Machine-learning estimates, not calculations

According to ML-r2SCAN+rVV10, Rb₂Te (111)/InGaN₂ (100) [wurtzite (11-20)] has a separation work of 0.5 J/m2. At the ML-r2SCAN+rVV10 level, Fm-3m Ir2P(110) on Im-3m Na(110) shows a separation work of 1.9 J/m2. At the ML-r2SCAN+rVV10 level, Nb₃B₂ (100)/hexagonal Co (101̄0) shows a separation work of 4.5 J/m2. At the ML-r2SCAN+rVV10 level, PdTe (0001)/LaPb₃ (111) shows a separation work of 1.9 J/m2. According to ML-r2SCAN+rVV10, Pm-3m PdCu3(100) on C2/c BiVO4(010) (remark: this method failed a lab check: work of separation) has a separation work of 1.3 J/m2. According to ML-r2SCAN+rVV10, PtTe₂ (0001)/Al₄C₃ (0001) (remark: this method failed a lab check: work of separation) has a separation work of 0.5 J/m2. According to ML-r2SCAN+rVV10, Ce (001) on Al-terminated V₂AlC (0001) (211 MAX type) (remark: this method has passed no lab check, and failed one on pairs that react) has an ideal work of separation (W_sep) of 2.6 J/m2. At the ML-r2SCAN+rVV10 level, HfGe₂ (001)/VB₂ (101̄1) shows a separation work of 2.4 J/m2. At the ML-r2SCAN+rVV10 level, Fdd2 Y3Ge5(011) on Pm-3m HoTl(100) shows a separation work of 2.4 J/m2. According to ML-r2SCAN+rVV10, NaI (100)/cubic CdSe (100) has a separation work of 0.4 J/m2. At the ML-r2SCAN+rVV10 level, Ni (111)/RbBr (110) (remark: this method failed a lab check: work of separation) shows a separation work of 0.4 J/m2. According to ML-r2SCAN+rVV10, CoGe (110)/ZrTe (101̄0) has a separation work of 1.2 J/m2.